Machine-learning estimates, not calculations

1. bixbyite In2O3, Na_In-O_i pair: estimated HSE06 (remark: shallow levels aren't counted) CBM-referenced depth of ε(+2/+1) 2.17 eV